Predictions of a model fitted to DFT (not simulated directly)

When trigonal Cl4 Sr1 Zn1 (P$\bar{3}$m1, no. 164) is calculated with ML-r2SCAN meta-GGA, the E$_{form}$ is -2.09 eV per atom.

We ran ML-r2SCAN meta-GGA on the (1 1 0) surface plane of tetragonal Co1 Ni2 Se1 (P4/nmm, no. 129) and found that its work function is 4.68 eV.

When a Mg$_{0.0625}$Zn$_{0.9375}$O/In$_{0.1875}$Ga$_{0.8125}$N heterostructure, strained to GaN (10$\bar{1}$0) is calculated with ML-HSE06 + SOC (remark: this method failed a lab check), the valence band step from In$_{0.1875}$Ga$_{0.8125}$N to Mg$_{0.0625}$Zn$_{0.9375}$O is -0.16 eV.

We ran an ML model of a dielectric-dependent hybrid + SOC on a Ca$_{0.5}$Pb$_{0.5}$TiO$_{3}$/Ba$_{0.5}$Ca$_{0.5}$SnO$_{3}$ heterostructure, strained to SrTiO$_{3}$ (001) (remark: this method failed a lab check) and found that its valence band step from Ba$_{0.5}$Ca$_{0.5}$SnO$_{3}$ to Ca$_{0.5}$Pb$_{0.5}$TiO$_{3}$ is 2.09 eV.

When a neutral oxygen-site vacancy (VO) in monoclinic Ag6 Ba2 Ge4 Hg6 O16 Zn1 (P2$_{1}$/m, no. 11) (O-rich) is calculated with ML-HSE06 hybrid DFT, the formation enthalpy is 2.18 eV.

We ran ML-r²SCAN+rVV10 on cobalt(0001)/tantalum pentoxide (110) (remark: this method failed a lab check) and found that its ideal work of separation is 1.30 J m-2.

When Ta5Si3 on Ga2AsP(110) is calculated with ML-r2SCAN meta-GGA, the interfacial energy σ is 1.39 J m-2.

When a β-Al$_{0.25}$In$_{0.25}$Ga$_{1.5}$O$_{3}$/β-Al$_{1.5}$In$_{0.25}$Ga$_{0.25}$O$_{3}$ heterostructure, strained to β-Al$_{0.75}$Ga$_{1.25}$O$_{3}$ (010) is calculated with an ML model of a dielectric-dependent hybrid + SOC (remark: this method failed a lab check), the conduction band step from β-Al$_{0.25}$In$_{0.25}$Ga$_{1.5}$O$_{3}$ to β-Al$_{1.5}$In$_{0.25}$Ga$_{0.25}$O$_{3}$ is 1.02 eV.

We ran ML-r2SCAN meta-GGA on dilute-limit W incorporation in cubic manganese metal (I$\bar{4}$3m, no. 217) and found that its impurity solution energy relative to its pure element is 0.30 eV.

We ran ML-r²SCAN+rVV10 on the Pm$\bar{3}$m MgPd(111)/F$\bar{4}$3m cadmium telluride (110) interface (remark: this method failed a lab check) and found that its ideal work of separation is 1.36 J m-2.

When the P6$_{3}$/mmc InGaO$_{3}$(0001)/P$\bar{3}$m1 lanthanum oxide (0001) interface, coincidence cell 2 is calculated with ML-r²SCAN+rVV10 (remark: this method failed a lab check), the ideal work of separation is 1.41 J m-2.

We ran ML-r2SCAN meta-GGA on monoclinic B4 Be3 Co1 (Pm, no. 6) and found that its predicted band gap is 0.00 eV.